Neural-network predictions for materials that may not exist

Formula	Functional	Remark	Average nearest-neighbor bond length [Å]
melt-quenched amorphous Ge13Fe8S79	ML-r²SCAN+rVV10	a learned potential made the glass	2.189